ML-r²SCAN, quasi-harmonic to first order predicts that PrInO₃ [R3̄c] has an αV/3 at 300 K (r2SCAN) of 8.1 ×10⁻⁶ K⁻¹.

ML-r²SCAN gives the (011) surface of CaLa₃Pt₉Rh₄O₁₂F₁₄ [Pmna] an E_surf of 1.08 J/m².